Estimates from a network trained on simulations (not calculations):

RbAg3ZrS4 (P-43m)
functional: ML-r2SCAN and r2SCAN+rVV10
below-bandgap Fresnel reflectance: 0.131